All values below are estimates from a machine-learned model of what the named method would give, not calculations or measurements. Some random noise has been added.

The value we adopt for the ML-estimated HSE06 binding energy of the complex (positive if bound) for neutral pair from neutral constituents of a Br dopant on a N site paired with a Zr dopant on a Ga site (BrN–ZrGa) in alpha-GaN is about 0.4 eV.
Our ML-estimated r²SCAN+rVV10 estimate of the relaxed separation energy per unit area for a film of Ta (110) on baddeleyite-structured HfO2 (001) with a sheet density of 1.1e15 fluorine atoms per cm² at the interface (remark: this method failed a lab check: a work of adhesion's change between two substrates) is 1.6 J m⁻².
For the defect in diamond cubic Si (Fd-3m, #227) made by adding a single hafnium interstitial to the P4V cluster, ML-estimated HSE06 gives the trapping energy (energy released when the neutral cluster binds one more neutral interstitial) as about 2.2 eV.
Note that the ML-estimated HSE06 pairing energy (positive means attraction) for neutral pair from neutral constituents for a defect pair of a substitutional tellurium impurity at the carbon site and a substitutional fluorine impurity at the carbon site in zinc-blende SiC is 1.8 eV.
If ML-estimated r2SCAN is used for CaMoO4 (112) covered first with carbon at an areal density of 12.1 nm^-2 and then with Pb (111) (remark: not checked against measurements), the resulting relaxed separation work is about 0.11 J m⁻².
In the ML-estimated HSE06 description of an interstitial copper atom neighboring an interstitial fluorine atom (Cu$_{i}$–F$_{i}$) in tetragonal germanium dioxide, the pair binding energy for neutral pair from neutral constituents (positive if bound) is 3.6 eV.
Based on ML-estimated r2SCAN, the segregation energy (dopant energy at the best interface site minus that inside the semiconductor) for magnesium on a host lattice site placed at the PdGe-on-Si (001) interface (remark: an idealized interface) is estimated at -2.5 eV.
ML-estimated r2SCAN | the Cr3Ga/Si (001) interface with the titanium interstitial (remark: an idealized interface) | interfacial segregation energy | about -2.37 eV
Method: ML-estimated HSE06; property: E_bind for neutral defects (energy cost of separating the pair); structure: the Na_i-H_i complex in cubic scandium(III) oxide (Ia-3); value: about 0.6 eV.
System: a vacancy of In next to W on Zn's site in InGaZnO4 (P2/m, an ordered alloy); functional: ML-estimated HSE06; E_bind (positive = bound) for neutral pair from neutral constituents: about 5.2 eV.
Checked the ML-estimated HSE06 association energy for neutral pair from neutral constituents (energy released on pairing) for the complex formed by S at a substitutional site and a vanadium interstitial in diamond (carbon) and got about 1.6 eV.
